crystal	space group	method	saturation magnetization [T]
GaU2Rh4	Fdd2	ML-r2SCAN	0.288
Th2CoSi3	P6/mmm	ML-r2SCAN	0.014